Surrogate-model predictions

## P4/mcc NbTe4(100)/I4/mmm Ba2ZrO4(001) junction
surrogate r2SCAN+rVV10 results
remark: this method failed a lab check: work of separation
work of separation: 0.45 J/m²

## Pmmn RuB2(001) on I4/mmm TiH2(101)
surrogate r2SCAN+rVV10 results
work of separation: 3.02 J/m²

## Pnma Nd2S3(101)/Fm-3m MgO(100) junction
surrogate r2SCAN+rVV10 results
work of separation: 0.47 J/m²

## Pnma LaGaO3(001) on Fm-3m Na2S(110)
surrogate r2SCAN+rVV10 results
work of separation: 1 J/m²

## Fm-3m Rh(111) on R-3m AgScO2(01-12)
surrogate r2SCAN+rVV10 results
remark: this method failed a lab check: work of separation
work of separation: 1.63 J/m²

## I4/mcm Zr2Si(001)/Pmmn CrSBr(001) junction
surrogate r2SCAN+rVV10 results
remark: this method failed a lab check: work of separation
work of separation: 0.84 J/m²

## R-3m Ti8C5(01-12)/Fd-3m Ge(100) junction
surrogate r2SCAN+rVV10 results
remark: this method failed a lab check: work of separation
work of separation: 2.62 J/m²

## BaO-terminated BaTiO3(001)/RuAl(110) interface
surrogate r2SCAN+rVV10 results
remark: this method failed a lab check: a work of adhesion's change between two substrates
work of separation: 0.75 J/m²